# A fitted model's guesses for materials that may not exist (not simulated directly)

ML-HSE06 hybrid DFT gives N on S's site in NaVS3NH3 (Cm) (remark: further charges may be stable) an ε(+/0) − E<sub>v</sub> of 0.67 eV.

an ML model of the study of adsorption in HSE06 (starting from r²SCAN's structures) predicts that the (010) surface of Ni<sub>3</sub>Pt<sub>2</sub>Rh (Cmmm) has a HSE06-calculated sulfur adsorption energy ΔE_S of -1.90 eV.

ML-r²SCAN+rVV10 with HSE06 band edges gives AlGa<sub>3</sub>N<sub>4</sub>(010) (Cm) [wurtzite (11-20)]/BiScO<sub>3</sub>(010) (Cc) a valence band offset ΔE<sub>v</sub> (positive if lower in BiScO<sub>3</sub>) of 0.61 eV.

ML-r2SCAN meta-GGA predicts that the (110) surface of LiMgAl3P4 (Pmn21) has a valence band maximum below the vacuum level of 5.44 eV.

ML-r²SCAN+rVV10 with HSE06 band edges gives ZnTe(110) (F-43m)/Ba<sub>2</sub>ZrS<sub>4</sub>(110) (I4/mmm) a valence band offset ΔE<sub>v</sub> (positive if lower in Ba<sub>2</sub>ZrS<sub>4</sub>) of 1.17 eV.

an ML model of a dielectric-dependent hybrid + SOC gives Sr<sub>0.5</sub>Ba<sub>0.5</sub>TiO<sub>3</sub>/Bi<sub>0.5</sub>La<sub>0.5</sub>AlO<sub>3</sub> (substrate: KNb<sub>0.5</sub>Sb<sub>0.5</sub>O<sub>3</sub>(001)) (remark: this method failed a lab check) a valence band offset ΔE<sub>v</sub> (positive if lower in La<sub>0.5</sub>Bi<sub>0.5</sub>AlO<sub>3</sub>) of 0.09 eV.

ML-r²SCAN+rVV10 predicts that the (10-13) surface of Mn2Sr2O (P-3m1) has an E<sub>vac</sub> − E<sub>F</sub> of 2.75 eV.

ML-PBEsol+U predicts that O<sub>13</sub>PdTa<sub>2</sub>Zr<sub>3</sub> (Fdd2) has a static ε<sub>r</sub> of 38.4.

ML-r²SCAN+rVV10 gives AsNp<sub>2</sub>Sb (R-3m) a predicted E<sub>gap</sub> of 0.00 eV.

ML-r²SCAN+rVV10 gives C22H32N4O4 (P-1) (at 300 K) a lattice thermal conductivity κ<sub>l</sub> in the absence of isotopic disorder of 1.70 W/mK.

ML-HSE06 + SOC gives Al0.75Ga0.25Sb/GaSb on ZnTe(001) (remark: this method failed a lab check) a conduction band offset ΔE<sub>c</sub> (positive if lower in Al<sub>0.75</sub>Ga<sub>0.25</sub>Sb) of -0.35 eV.

ML-r²SCAN+rVV10 predicts that HgH4PbCl8 (Fdd2) has an electron band mass of 1.29 mₑ.

ML-r²SCAN+rVV10 with HSE06 band edges gives Ti(0001)/CaO(110) (rock salt structure) an n-type Schottky barrier height of 1.14 eV.

ML-HSE06 hybrid DFT gives Li<sub>Zn</sub> in Cu<sub>2</sub>GeS<sub>4</sub>Zn (I-42m) (remark: further charges may be stable) an ε(0/−) − E<sub>v</sub> of 0.09 eV.

an ML model of the study of adsorption in HSE06+D4 (starting from r²SCAN's structures) predicts that the (100) surface of B<sub>16</sub>InW<sub>15</sub> (C2) has a HSE06-D4 E<sub>ad</sub> of H of -0.70 eV.

ML-r²SCAN+rVV10 with HSE06 band edges predicts that Fd-3m MgCu2(110) on Fm-3m CoO(100) (remark: this method failed a lab check) has an n-type Schottky barrier height of 1.94 eV.

ML-r2SCAN meta-GGA gives LaZn5 on α-Ga2O3(0001) an interfacial energy σ of -1.94 J/m².

ML-r2SCAN meta-GGA predicts that GdLaO<sub>4</sub> (P2<sub>1</sub>/c) (T = 300 K) has a lattice thermal conductivity κ<sub>l</sub> in the absence of isotopic disorder of 4.4 W/mK.

ML-r2SCAN meta-GGA gives BiO<sub>4</sub>P (P2<sub>1</sub>/c) an electron band mass of 0.96 mₑ.

ML-RPBE predicts that the (100) surface of O<sub>8</sub>Si<sub>3</sub>Sr<sub>2</sub> (P2<sub>1</sub>) has a ΔE<sub>ads</sub>(NH<sub>2</sub>) at the RPBE level of 1.22 eV.

ML-HSE06 hybrid DFT predicts that Li<sub>Mg</sub> in HgIn<sub>2</sub>MgSe<sub>6</sub>Zn (P3) (remark: further charges may be stable) has an ε(+/0) − E<sub>v</sub> of 0.15 eV.

ML-HSE06 hybrid DFT predicts that AlNbO<sub>6</sub>Sr<sub>2</sub> (P2<sub>1</sub>/c) has an optical permittivity ε<sub>opt</sub> of 4.05.

ML-r²SCAN+rVV10 with HSE06 band edges gives P42/mnm MgF2(100) on F-43m BAs(110) a valence band offset ΔE<sub>v</sub> (positive if lower in BAs) of -6.78 eV.

an ML model of a dielectric-dependent hybrid + SOC predicts that β-AlGaO<sub>3</sub>/β-Ga<sub>1.75</sub>In<sub>0.25</sub>O<sub>3</sub> (substrate: β-Al<sub>1.25</sub>Ga<sub>0.75</sub>O<sub>3</sub>(010)) (remark: this method failed a lab check) has a valence band offset ΔE<sub>v</sub> (positive if lower in β-In<sub>0.25</sub>Ga<sub>1.75</sub>O<sub>3</sub>) of -0.04 eV.